Estimated by a model fitted to DFT

Q: What does surrogate r2SCAN+rVV10 give for the cubic dititanium carbide (111)/tantalum nitride (10-10) [P-62m] interface?
A: The ideal work of separation (W_sep) is 6.3 J m-2.

Q: What does surrogate r2SCAN+rVV10 give for the CaCu5-type ThIr5(10-10)/WC-type zirconium monotelluride (10-11) interface?
A: The ideal work of separation (W_sep) is 3.9 J m-2.

Q: What does surrogate r2SCAN+rVV10 give for the tetragonal Hf2Ge(112)/cubic LuMg(110) interface?
A: The ideal work of separation (W_sep) is 2.8 J m-2.

Task: estimate the surrogate r2SCAN+rVV10 result for the CaCu5-type ThIr5(11-21)/hexagonal magnesium diboride (0001) interface.
Answer: ideal work of separation (W_sep) 4.9 J m-2